{"formula": "Nb5Cu3", "sg": "P4/mmm, no. 123", "xc": "ML-r2SCAN meta-GGA", "opaque-surface solar absorptance α_sol [%]": 36.2}
{"formula": "Ta2V6GeB12Sb3", "sg": "C2/m, no. 12", "xc": "ML-r2SCAN meta-GGA", "opaque-surface solar absorptance α_sol [%]": 43.8}